Calculated results with some random noise added

monoclinic zirconium oxide, vacancy–Ta defect pair (VZr–TaZr)
functional: approximate hybrid DFT (HSE06)
remark: the host may rearrange around Ta_Zr–v_Zr(0); the host may rearrange around v_Zr(-1); v_Zr can rearrange into a lower defect
E_bind for Ta_Zr^+ + V_Zr^- → (Ta_Zr–V_Zr)^0 (isolated defects minus complex): 0.51 eV

Si (elemental silicon), Si–B defect pair (Si_i–B_Si)
functional: approximate hybrid DFT (HSE06)
E_bind for B_Si^- + Si_i^0 → (B_Si–Si_i)^- (isolated defects minus complex): 0.46 eV

GaN (gallium(III) nitride), H–vacancy defect pair (H_i–V_Ga)
functional: approximate hybrid DFT (HSE06)
E_bind for p-type limit, EF = Ev (isolated defects minus complex): 1.67 eV

β-gallia, Mg–C defect pair (MgGa–CO)
functional: approximate hybrid DFT (HSE06)
E_bind for C_O^- + Mg_Ga^- → (C_O–Mg_Ga)^2- (isolated defects minus complex): -1.29 eV